Machine-learning estimates, not calculations

{"compound": "rock-salt TbTe(100) on top of cubic ScAuSn(100)", "method": "ML-predicted r2SCAN+rVV10", "remark": "this method failed a lab check: work of separation", "work of separation per unit area [J/m^2]": 1.4}